Rough figures, taken from calculations and perturbed at random

{"compound": "ferroelectric orthorhombic HfO2", "system": "Si_Hf-Ti_Hf pair", "method": "approximate HSE06", "binding energy (positive if they attract) (Si_Hf(-1) + Ti_Hf(-1) → Si_Hf–Ti_Hf(-2)) [eV]": 0.21}
{"compound": "4H-SiC", "space_group": "P63mc", "system": "1NN complex of one F atom in place of a host C atom with the Si vacancy", "method": "approximate HSE06", "remark": "v_Si can rearrange into a lower defect", "charge-conserving binding energy for F_C(+1) + v_Si(-1) → F_C–v_Si(0) [eV]": 3.68}
{"compound": "alpha-Al2O3", "space_group": "R-3c", "system": "La on Al's site next to La on Al's site", "method": "approximate HSE06", "binding energy with pair and constituents neutral [eV]": -0.06}
{"compound": "HfZrO4", "space_group": "Pc", "system": "W on Hf's site next to Y on Zr's site, an ordered alloy", "method": "approximate HSE06", "binding energy (positive if they attract) (W_Hf(-1) + Y_Zr(-1) → W_Hf–Y_Zr(-2)) [eV]": -0.64}